ML estimates for possibly hypothetical materials (not first-principles results)

compound; space group; functional; result
KNa₃SnBi₄; Fmmm; ML-r²SCAN+rVV10; plasma frequency 2.56 eV
Sr₈Al₄Co₃Cu₂₄Ni; C2/m; ML-DFT-r2SCAN; plasma frequency 2.52 eV
Fe₆GaSi; P4/mmm; ML-DFT-r2SCAN; plasma frequency 5.27 eV
Y₁₅HfO₂₄; C2; ML-r²SCAN, from the Fermi surface; mean plasma frequency 1.32 eV
Ti4ZnAl4; I4/mmm; ML-DFT-r2SCAN; plasma frequency 3.08 eV
La2Co5NiPd5; I4/mmm; ML-DFT-r2SCAN; plasma frequency 3.30 eV
Hf₃V₈Mo; R3m; ML-DFT-r2SCAN; plasma frequency 2.66 eV
Si₃PtO; Cmcm; ML-DFT-r2SCAN; plasma frequency 2.97 eV
Y₃HfCu₃; Cmcm; ML-DFT-r2SCAN; plasma frequency 2.46 eV
PdPtSn₆; P3; ML-r²SCAN+rVV10; plasma frequency 4.02 eV
Mn₂Pd₃As; P-3m1; ML-DFT-r2SCAN; plasma frequency 3.56 eV
Ta2VFe; P4/mmm; ML-DFT-r2SCAN; plasma frequency 4.83 eV